At the ML-DFT (r2SCAN) level, hafnium in tantalum at 650 K shows a ΔG_seg at grain boundaries of -0.45 eV.

According to ML-DFT (r2SCAN), beryllium in copper at 400 K has a ΔG_seg at grain boundaries of -0.41 eV.